Approximate values from a learned model for known or invented materials (not calculations):

Al2P (space group P6/mmm, hexagonal) by ML-DFT-r2SCAN → minimum Drude plasma frequency over polarization directions 6.14 eV
Pd2In4Y3La3 (space group Cm, monoclinic) by ML-DFT-r2SCAN → ρ × λ (best axis) 24.6 ×10⁻¹⁶ Ω m²